1. NaTl2TiCl6 in P-1: ML-HSE06 predicted band gap 2.63 eV